Sr3Hf2ZrN6 (C2/m) by ML-r2SCAN => hole Fröhlich coupling constant 1.2
half-Heusler YNiSb by ML-r2SCAN => hole Fröhlich coupling constant 0.13
LiPF6 (lithium hexafluorophosphate) (R-3, rhombohedral) by ML-r2SCAN => hole Fröhlich coupling constant 16
Cs2 K9 Na3 Se17 (P213, cubic) by ML-r²SCAN+rVV10 and r²SCAN => hole Fröhlich coupling constant 6
Mg3 S4 Sr1 (Cm, monoclinic) by ML-r2SCAN => hole Fröhlich coupling constant 3.0
O2 Se1 Sm2 (P-3m1, trigonal) by ML-r2SCAN => hole Fröhlich coupling constant 1.9
α-lithium magnesium nitride (F-43m, cubic) by ML-r2SCAN => hole Fröhlich coupling constant 2.1
Cu2MgSiS4 (I-42m) by ML-r²SCAN+rVV10 and r²SCAN => hole Fröhlich coupling constant 0.7
ordered Si0.5Sn0.0625Ge0.4375O2 (P21, monoclinic) by ML-r2SCAN => hole Fröhlich coupling constant 8
Ba3 N14 (P21/c, monoclinic) by ML-r2SCAN => hole Fröhlich coupling constant 12
Ca1 Mg3 Se4 (P-3m1, trigonal) by ML-r2SCAN => hole Fröhlich coupling constant 2.0
In1 Na1 O10 Si4 (C2/m, monoclinic) by ML-r2SCAN => hole Fröhlich coupling constant 8
Fr3Al6CuO12 (P1) by ML-r2SCAN => hole Fröhlich coupling constant 13
ordered Cd0.75Hg0.25S (Pmn21, orthorhombic) by ML-r2SCAN => hole Fröhlich coupling constant 1.4
Be1 Cu2 S4 Sn1 (I-42m, tetragonal) by ML-r2SCAN => hole Fröhlich coupling constant 0.4
Ba1 Ir2 O4 (Pbcm, orthorhombic) by ML-r2SCAN => hole Fröhlich coupling constant 2.3
SrAg2GeSe4 (P21) by ML-r2SCAN => hole Fröhlich coupling constant 1.3
Cl2 Cs1 O3 Se1 Y1 (P-1, triclinic) by ML-r2SCAN => hole Fröhlich coupling constant 14
F4 Ni1 Pb1 (Pm, monoclinic) by ML-r²SCAN+rVV10 and r²SCAN => hole Fröhlich coupling constant 10
NaPb2Br5 (P42/mnm) by ML-r²SCAN+rVV10 and r²SCAN => hole Fröhlich coupling constant 5
Sr6N2Te3 (R-3c) by ML-r²SCAN+rVV10 and r²SCAN => hole Fröhlich coupling constant 2.0
Ba8 Sb6 Sr1 (R-3, rhombohedral) by ML-r²SCAN+rVV10 and r²SCAN => hole Fröhlich coupling constant 1.1
K1 Se2 V1 (C2, monoclinic) by ML-r2SCAN => hole Fröhlich coupling constant 2.7
Al6 Mg5 O14 (Pmma, orthorhombic) by ML-r2SCAN => hole Fröhlich coupling constant 7